Values estimated by a neural network (not calculations).

According to ML-r²SCAN, KPdTe₂O₈ (space group C2/m, No. 12) has a m_e* (DOS) of 3 mₑ.